Estimates for ideal, clean interfaces

formula, method, remark, result
VB(111) on a La₂O₂Te(101) substrate, ML-estimated r2SCAN+rVV10, this method failed a lab check: work of separation, work per unit area to separate the interface into two free surfaces 1.02 J/m2
TbMg(100) on a NiAl(110) substrate, ML-estimated r2SCAN+rVV10, -, work per unit area to separate the interface into two free surfaces 2.6 J/m2
Pmmn Ag3Sn(001) on Pnma Mg2SiO4(100), ML-estimated r2SCAN+rVV10, this method failed a lab check: work of separation, work per unit area to separate the interface into two free surfaces 0.87 J/m2
TaSi₂(0001) on a PtTe₂(0001) substrate, ML-estimated r2SCAN+rVV10, -, work per unit area to separate the interface into two free surfaces 1.22 J/m2
CaCrO₄(101) on a MnS(100) substrate, ML-estimated r2SCAN+rVV10, -, work per unit area to separate the interface into two free surfaces 0.78 J/m2
CuTe(001) on a PbSe(100) substrate, ML-estimated r2SCAN+rVV10, this method failed a lab check: work of separation, work per unit area to separate the interface into two free surfaces 0.31 J/m2
IrGe(001) on a TiO₂(101) [I4₁/amd] substrate, ML-estimated r2SCAN+rVV10, this method failed a lab check: work of separation, work per unit area to separate the interface into two free surfaces 0.85 J/m2
Rb₂PbCl₆(111) on a CaCrO₄(100) substrate, ML-estimated r2SCAN+rVV10, -, work per unit area to separate the interface into two free surfaces 0.42 J/m2
P4/nmm LaOF(100) on C2/m Ga2O3(100), ML-estimated r2SCAN+rVV10, -, work per unit area to separate the interface into two free surfaces 1.08 J/m2
Ga₂Te₅(100) on a Na₂O(111) substrate, ML-estimated r2SCAN+rVV10, -, work per unit area to separate the interface into two free surfaces 0.31 J/m2
Pd₃Sn(100) on a Ti₂N(111) substrate, ML-estimated r2SCAN+rVV10, -, work per unit area to separate the interface into two free surfaces 4.41 J/m2
Na(100) on an YCu₅(0001) substrate, ML-estimated r2SCAN+rVV10, -, work per unit area to separate the interface into two free surfaces 1.36 J/m2
I4/mcm Ta5Si3(110) on Cmc21 Si2N2O(110), ML-estimated r2SCAN+rVV10, this method failed a lab check: work of separation, work per unit area to separate the interface into two free surfaces 2.94 J/m2
rhombohedral LaAlO₃(112̄0) on a cubic CdSe(110) substrate, ML-estimated r2SCAN+rVV10, -, work per unit area to separate the interface into two free surfaces 0.78 J/m2
Pm-3m HfIr3(100) on Fddd TiSi2(111), ML-estimated r2SCAN+rVV10, -, work per unit area to separate the interface into two free surfaces 5.33 J/m2
P-3m1 Ti2O(01-11) on Fddd RuAl2(001), ML-estimated r2SCAN+rVV10, this method failed a lab check: work of separation, work per unit area to separate the interface into two free surfaces 3.22 J/m2
interface between Sc(0001) and rhombohedral trifluoride-type AlF₃(101̄0), ML-estimated r2SCAN+rVV10, this method failed a lab check: a work of adhesion's change between two substrates, reversible work per unit area to separate the interface into two free surfaces 1.87 J/m2
YPt₂(100) on a ScSe(100) substrate, ML-estimated r2SCAN+rVV10, -, work per unit area to separate the interface into two free surfaces 2.02 J/m2
HfMo₂(110) on a cubic TaN(100) substrate, ML-estimated r2SCAN+rVV10, -, work per unit area to separate the interface into two free surfaces 3.59 J/m2
LaH₂(110) on a PdTe(101̄0) substrate, ML-estimated r2SCAN+rVV10, -, work per unit area to separate the interface into two free surfaces 2.15 J/m2
Hf₂S(101̄2) on a Ca₄Sb₂O(001) substrate, ML-estimated r2SCAN+rVV10, this method failed a lab check: work of separation, work per unit area to separate the interface into two free surfaces 1.46 J/m2
MoN(101̄1) on a CuInO₂(112̄0) substrate, ML-estimated r2SCAN+rVV10, this method failed a lab check: work of separation, work per unit area to separate the interface into two free surfaces 1.87 J/m2
RuAl(100) on an Al₄C₃(0001) substrate, ML-estimated r2SCAN+rVV10, this method failed a lab check: work of separation, work per unit area to separate the interface into two free surfaces 3.75 J/m2
P6422 TaSi2(10-10) on Fm-3m Fe3Si(110), ML-estimated r2SCAN+rVV10, -, work per unit area to separate the interface into two free surfaces 3.62 J/m2